| crystal | symmetry | case | theory | result |
|---|---|---|---|---|
| Se-As-Si-In glass (16 at.% As, 15 at.% Si and 7 at.% In, balance Se) | - | - | an ML model of a learned potential | mass density 3.84 g/cm3 |
| hexagonal TcPbO3 | P63/mmc | neutral O-site vacancy, O-rich | ML-r²SCAN | E_form 3.79 eV |